ML-r²SCAN predicts that OPd4Al6 in P-6m2 has a light transmittance τv of a 10 nm layer of 37.0 %.

ML-r²SCAN+rVV10 gives Sb2Sr2Te5 in P-3m1 a predicted dE_g/d ln V of 2.68 eV.